Machine-learning estimates for possibly hypothetical materials (not calculations):

When interstitial Cl diffusion in CaCl₂ (Fm3̄m) (ion charge: -1, path: the easiest) is calculated with ML-r2SCAN on a learned potential's paths, the activation energy for migration is 0.23 eV.

When Mg diffusion via vacancies in Li₃MgGa₂ (C2/m) (path: the easiest) is calculated with ML-r2SCAN on a learned potential's paths, the activation energy for migration is 0.68 eV.

We ran ML-r2SCAN on a learned potential's paths on Co migration by the interstitial mechanism in MgCoGa (Imma) (path: the easiest) and found that its activation energy for migration is 0.51 eV.

We ran ML-r2SCAN on a learned potential's paths on Sc migration by the vacancy mechanism in Sc5P3 (P63/mcm) (path: the easiest) and found that its activation energy for migration is 1.57 eV.

We ran ML-HSE06 on a learned potential's paths on interstitial Se diffusion in Ba₂Te₃Mo₇Se₁₄ (Imm2) (path: the easiest) and found that its activation energy for migration is 0.51 eV.

We ran ML-HSE06 on a learned potential's paths on Mg diffusion via vacancies in tetragonal Mg₂TiO₄ (ion charge: 2, path: the easiest) and found that its activation energy for migration is 0.63 eV.

We ran ML-r2SCAN on a learned potential's paths on O diffusion via vacancies in CuAl₃O₆ (Ia3̄) (ion charge: -2, path: the easiest) and found that its activation energy for migration is 1.34 eV.

We ran ML-r2SCAN on a learned potential's paths on Zn diffusion via vacancies in Mg₃ZnSbP₃ (P2₁/c) (path: the easiest) and found that its activation energy for migration is 1.06 eV.

We ran ML-r2SCAN on a learned potential's paths on interstitial Mg diffusion in MgF₂ (I4₁/amd) (ion charge: 2, path: the easiest) and found that its activation energy for migration is 0.60 eV.

When As diffusion via vacancies in Rb₂SiAs₂ (R3̄m) (path: the easiest) is calculated with ML-r2SCAN on a learned potential's paths, the activation energy for migration is 0.78 eV.

We ran ML-r2SCAN on a learned potential's paths on Al diffusion via vacancies in La₄NiAl₁₅ (R3̄m) (path: the easiest) and found that its activation energy for migration is 0.60 eV.

When O diffusion via vacancies in BaTa₆O₁₆ (Cm) (ion charge: -2, path: the easiest) is calculated with ML-HSE06 on a learned potential's paths, the activation energy for migration is 0.86 eV.

We ran ML-HSE06 on a learned potential's paths on Na migration by the vacancy mechanism in Na2AuSb (Cmcm) (charge: 1, path: the easiest) and found that its activation energy for migration is 0.34 eV.

We ran ML-HSE06 on a learned potential's paths on Ag diffusion via vacancies in wurtz-stannite Ag₂CdGeS₄ (ion charge: 1, path: the easiest) and found that its activation energy for migration is 0.60 eV.

We ran ML-r2SCAN on a learned potential's paths on N migration by the vacancy mechanism in BiCs2N2 (I4/mmm) (path: the easiest) and found that its activation energy for migration is 1.19 eV.

When interstitial Mg diffusion in chalcopyrite MgSnP₂ (ion charge: 2, path: the easiest) is calculated with ML-HSE06 on a learned potential's paths, the activation energy for migration is 0.82 eV.

We ran ML-r2SCAN+rVV10 on a learned potential's paths on S diffusion via vacancies in ScYPS (R3m) (path: the easiest) and found that its activation energy for migration is 3.09 eV.

When interstitial Sr diffusion in Sr₄Ga₂O (I4/mmm) (ion charge: 2, path: the easiest) is calculated with ML-HSE06 on a learned potential's paths, the activation energy for migration is 0.29 eV.

We ran ML-r2SCAN on a learned potential's paths on Y migration by the interstitial mechanism in RbY(SeO3)2 (Pnma) (charge: -1, path: the easiest) and found that its activation energy for migration is 1.18 eV.

When Li diffusion via vacancies in Li₄UPaN₃O₁₅ (P2₁) (ion charge: 1, path: the easiest) is calculated with ML-r2SCAN on a learned potential's paths, the activation energy for migration is 0.80 eV.

We ran ML-r2SCAN on a learned potential's paths on Sr diffusion via vacancies in SrRu₂Al₉ (P6/mmm) (path: the easiest) and found that its activation energy for migration is 1.71 eV.

When O diffusion via vacancies in C₂O₃ (Pbcn) (ion charge: -2, path: the easiest) is calculated with ML-r2SCAN on a learned potential's paths, the activation energy for migration is 0.82 eV.

We ran ML-r2SCAN on a learned potential's paths on Zn diffusion via vacancies in ZnGeAs₂ (I4̄2d) (ion charge: 2, path: the easiest) and found that its activation energy for migration is 1.57 eV.

We ran ML-r2SCAN on a learned potential's paths on Pd diffusion via vacancies in VPd₂ (P6₂22) (path: the easiest) and found that its activation energy for migration is 0.80 eV.

When N diffusion via vacancies in Nb₄Au₂CN (P3̄m1) (path: the easiest) is calculated with ML-r2SCAN on a learned potential's paths, the activation energy for migration is 2.92 eV.

We ran ML-r2SCAN on a learned potential's paths on interstitial Na diffusion in NaGaO₂ (R3̄m) (ion charge: 1, path: the easiest) and found that its activation energy for migration is 0.21 eV.

We ran ML-r2SCAN on a learned potential's paths on P migration by the vacancy mechanism in Be2PN3 (Imm2) (charge: 3, path: the easiest) and found that its activation energy for migration is 3.31 eV.

We ran ML-r2SCAN on a learned potential's paths on O diffusion via vacancies in BiLaO₃ (P6₃/mmc) (ion charge: -2, path: the easiest) and found that its activation energy for migration is 0.60 eV.

We ran ML-HSE06 on a learned potential's paths on I diffusion via vacancies in Y₆OsI₁₀ (P1̄) (ion charge: -1, path: the easiest) and found that its activation energy for migration is 1.09 eV.

We ran ML-HSE06 on a learned potential's paths on interstitial Zn diffusion in HgZn₂O₃ (R3̄m) (ion charge: 2, path: the easiest) and found that its activation energy for migration is 0.53 eV.

We ran ML-HSE06 on a learned potential's paths on O diffusion via vacancies in Mg₈Ni₃O₁₂ (P3₁12) (ion charge: 2, path: the easiest) and found that its activation energy for migration is 1.67 eV.

We ran ML-r2SCAN on a learned potential's paths on interstitial Mg diffusion in Mg₂Ge (Pnma) (path: the easiest) and found that its activation energy for migration is 0.16 eV.